1. CdSe(000-1) contacted by ZrPt3: ML-DFT-r2SCAN interfacial energy σ 1.03 J m-2
2. amorphous B–Al–Nb–O–N (29.5 at.% B, 7.7 at.% Al, 3.2 at.% Nb, 51.3 at.% O and 8.3 at.% N): ML-DFT-r2SCAN (remark: a learned potential made the glass) static dielectric constant 5.45
3. tetragonal Fe1 Ir3 Rh1 Y2 (No. 119): ML-DFT-r2SCAN shear modulus of elasticity 63 GPa
4. cubic Au1 Ba1 Fe6(211) (No. 200): ML-DFT-PBEsol electron work function 3.30 eV
5. Co3Mo/a-HfO2, with 4.5 O/nm² at the interface: ML-DFT-r2SCAN (remark: a learned potential made the glass) W_sep (unrelaxed) 2.77 J m-2
6. Pt2RbBr3 (2L): ML-r2SCAN+rVV10 (remark: this method failed a lab check) work of separation 0.293 J m-2
7. ZnSe(001) contacted by RhBi: ML-DFT-r2SCAN interfacial energy σ 0.72 J m-2
8. tetragonal Sb2 Se6 Zr1 (No. 84): ML-DFT-r2SCAN shear modulus of elasticity 10.9 GPa
9. cubic Be1 Ru2 Si1(311) (No. 225): ML-RPBE *CO adsorption energy ΔE from RPBE -1.97 eV
10. tetragonal Cs1 Te4 Y1 (No. 125), interstitial Y (Y_i) diffusion, ion charge: 1, path: the easiest: ML-r2SCAN on a learned potential's paths Em 0.87 eV
11. Th4In2NiIr (P4/mmm): ML-DFT-r2SCAN ωp 3.60 eV
12. Ba3In2O6 (I4/mmm), In vacancy: ML-DFT-HSE06 (remark: further charges may be stable) trap level Et − Ev (+/0) 0.80 eV